All values below are estimates from a machine-learned model of what the named method would give, not calculations or measurements. Some random noise has been added.

When the Cu_i defect at the buried interface of Re-covered Si(110) (remark: an idealized interface) is treated with ML-r2SCAN, the segregation energy per dopant atom is about -1.26 eV.
Going by ML-r2SCAN, the segregation energy (minimum dopant energy over interface sites minus its energy within the semiconductor) for Sn on a host lattice site at the plane of contact between amorphous Dy2O3 and SiGe(001) (remark: an idealized interface; a learned potential made the glass) should be 0.2 eV.
ML-r2SCAN predicts the best-site segregation energy (interface minus semiconductor interior) for Sb on a host lattice site placed at the ZrMo2 (relaxed from COD 1522745)-on-Si(110) interface (remark: an idealized interface) to be -1.4 eV.
Modelling the Pt interstitial at the interface that Si(001) forms with amorphous Sn0.6Zn0.4O1.6 (remark: an idealized interface; a learned potential made the glass) with ML-r2SCAN, one finds that the bulk-to-interface transfer energy (dopant energy at the best interface site minus that in the semiconductor) is about -2.3 eV.
Here the interface segregation energy for a substitutional Ga atom at the interface that SiGe(001) forms with ZrSi2 (C49) (remark: an idealized interface) is given by ML-r2SCAN as -0.4 eV.
For a system consisting of an extra S atom between lattice sites at the Si(001) face beneath a layer of PdGa (remark: an idealized interface), the ML-r2SCAN segregation energy per dopant atom is -1.7 eV.
ML-r2SCAN predicts the energy of segregation (dopant at the optimal interface site minus dopant in the semiconductor) for an extra Ni atom between lattice sites at the boundary between Si(111) and a film of Ti3Ga (remark: an idealized interface) to be -1.3 eV.
For the segregation energy (best interface site versus semiconductor bulk, negative values favour pile-up) of S at a site normally held by Si where Mg (hcp) meets Si(001) (remark: an idealized interface), ML-r2SCAN yields -3.0 eV.
